Predictions of a model fitted to DFT for possibly hypothetical materials (not simulated directly)

According to ML-r2SCAN+U, CeV₃O₁₀ (cerium vanadium oxide) (P1̄) has a transverse speed of sound of 3.0 km/s. At the ML-r2SCAN+rVV10 level, CoNiS₂ (cobalt nickel sulfide) (P4̄m2) shows a transverse speed of sound of 2.4 km/s. At the ML-r2SCAN meta-GGA level, CuCdAlO₃ (copper cadmium aluminum oxide) (Cm) shows a transverse speed of sound of 2.6 km/s. At the ML-r2SCAN meta-GGA level, intermetallic SrIn₆Sn₂ (P3̄m1) shows a transverse speed of sound of 1.18 km/s. At the ML-r2SCAN meta-GGA level, intermetallic TiAu₂Ni₅ (Immm) shows a transverse speed of sound of 2.4 km/s. According to ML-r2SCAN meta-GGA, SrPd4SbAs2 (P4/mmm) has a transverse speed of sound of 1.8 km/s. According to ML-r2SCAN meta-GGA, intermetallic CaLaSn₂ (Amm2) has a transverse speed of sound of 2.3 km/s. At the ML-r2SCAN meta-GGA level, Zn₂InGaO₅ (zinc indium gallium oxide) (P6₃/mmc) shows a transverse speed of sound of 3.0 km/s.